Compound & Functional & Work of adhesion W_adh for rigid separation [J/m²] \\
\hline
ML HfS2 contacted by Sn(101) & ML-r²SCAN+rVV10 & 0.4 \\
ML MoSi2N4 contacted by HfTe2 & ML-r²SCAN+rVV10 & 0.3 \\
ML antimonene contacted by AuAl2(111) & ML-r²SCAN+rVV10 & 0.9 \\
monolayer BiOBr on NiTe2 & ML-r²SCAN+rVV10 & 0.2 \\